| crystal | space group | case | functional | remark | result |
|---|---|---|---|---|---|
| CaLa<sub>2</sub>Te<sub>4</sub> | C2/m | - | ML-r2SCAN+rVV10 | - | shear modulus of elasticity 16.0 GPa |
| (101)-oriented Ni<sub>2</sub>SnSe<sub>2</sub> surface | I4/mmm | - | ML-r2SCAN+rVV10 | - | vacuum work function 4.76 eV |
| NiTe | Pnma | Te and Ni on each other's sites, charge: 0 | ML-r2SCAN | - | swap energy ΔE<sub>swap</sub> for two nearby atoms 3.62 eV |
| Mg<sub>2</sub>Zr<sub>3</sub>O<sub>8</sub> | C2/m | - | ML-r2SCAN | - | electron band mass 1.12 m₀ |
| Fe(110)/HfO<sub>2</sub>(101) (tetragonal zirconia type) interface | - | - | ML-r2SCAN+rVV10 with HSE06 band edges | - | φ<sub>Bn</sub> 2.25 eV |
| Sc(0001) on SrO(001) (rock salt structure) | - | - | ML-r2SCAN+rVV10 with HSE06 band edges | - | φ<sub>Bn</sub> 0.48 eV |
| In0.625Ga0.375As0.9375P0.0625/Al0.5Ga0.5As0.5Sb0.5 on InP(001) | - | - | ML-HSE06 + spin-orbit coupling | this method failed a lab check | valence band discontinuity ΔE<sub>v</sub> (positive if higher in In<sub>0.625</sub>Ga<sub>0.375</sub>As<sub>0.9375</sub>P<sub>0.0625</sub>) -0.16 eV |
| Li<sub>14</sub>Zn<sub>7</sub>Ag<sub>2</sub>GeO<sub>16</sub> | P-1 | - | ML-HSE06 | - | enthalpy of formation -1.62 eV atom⁻¹ |